Estimated by a model fitted to DFT

ErMg(100)/NbSb2(20-1) interface
functional: surrogate r²SCAN+rVV10
work of separation W_sep: 2.65 J m⁻²

P6/mmm YbSi2(11-20) on F-43m InP(111)B
functional: surrogate r²SCAN+rVV10
remark: this method failed a lab check: work of separation
work of separation W_sep: 1.42 J m⁻²

Rh(100)/RbNdS2(10-11) interface
functional: surrogate r²SCAN+rVV10
remark: this method failed a lab check: work of separation
work of separation W_sep: 1.34 J m⁻²

cubic TaN(100)/Cs2TeBr6(100) interface
functional: surrogate r²SCAN+rVV10
remark: this method failed a lab check: work of separation
work of separation W_sep: 0.34 J m⁻²

Pt6Si5(001)/SnSe(100) (Pnma) interface
functional: surrogate r²SCAN+rVV10
remark: this method failed a lab check: work of separation
work of separation W_sep: 1.11 J m⁻²

Sm(0001)/RbTmS2(10-14) interface
functional: surrogate r²SCAN+rVV10
remark: this method failed a lab check: work of separation
work of separation W_sep: 1.45 J m⁻²

CuSe2(001)/cubic ZrO2(111) interface
functional: surrogate r²SCAN+rVV10
remark: this method failed a lab check: work of separation
work of separation W_sep: 0.52 J m⁻²

hexagonal GaN(10-10)/Ca2Sn(001) interface
functional: surrogate r²SCAN+rVV10
work of separation W_sep: 1.64 J m⁻²

PtP2(100)/BaGeO3(001) interface
functional: surrogate r²SCAN+rVV10
work of separation W_sep: 0.95 J m⁻²

MoP(10-11)/BaMgF4(010) interface
functional: surrogate r²SCAN+rVV10
remark: this method failed a lab check: work of separation
work of separation W_sep: 0.81 J m⁻²

Ag(110)/wurtzite CuI(11-20) interface
functional: surrogate r²SCAN+rVV10
remark: this method failed a lab check: work of separation
work of separation W_sep: 0.73 J m⁻²

KZnF3(110)/LaOF(100) interface
functional: surrogate r²SCAN+rVV10
work of separation W_sep: 0.79 J m⁻²

V3B2(100)/Rh(110) interface
functional: surrogate r²SCAN+rVV10
work of separation W_sep: 6.2 J m⁻²

Pd(111) bonded to Al2O3(0001) (corundum type)
functional: surrogate r²SCAN+rVV10
remark: this method failed a lab check: a work of adhesion's change between two substrates
work of separation W_sep: 1.33 J m⁻²

Mo2N(001)/SnO(001) interface
functional: surrogate r²SCAN+rVV10
remark: this method failed a lab check: work of separation
work of separation W_sep: 1.13 J m⁻²

W(110) bonded to TiSi-terminated Mn5Si3-structured Ti5Si3(0001)
functional: surrogate r²SCAN+rVV10
remark: this method has passed no lab check, and failed one on pairs that react
work of separation W_sep: 4.67 J m⁻²